Machine-learning estimates, not calculations

Nd₂O₂Se (0001) covered by Ti₅Si₃ (101̄0); surrogate r²SCAN+rVV10 (remark: this method failed a lab check: work of separation); ideal work of separation: 2.08 J m⁻²